Estimated by a model fitted to DFT

surrogate HSE06 gives Ba in place of one Al atom paired with Cl at an O site in sapphire (Al2O3) (remark: shallow levels aren't counted) a transition level above valence band (+2/+1) of 0.85 eV. estimated HSE06 predicts that the P_As-Sb_Al pair in zinc-blende AlAs in F-43m has a reaction energy gain for P_As(0) + Sb_Al(+1) → P_As–Sb_Al(+1) of 0.23 eV. surrogate r2SCAN predicts that the Cu interstitial carrying total charge 0 in SiO2 (α-quartz) has a long-range migration barrier of 0.09 eV. ML-estimated HSE06 predicts that Be on B's site next to interstitial Ni in h-BN in P63/mmc (remark: shallow levels aren't counted) has a +1/0 thermodynamic level (from VBM) of 1.6 eV.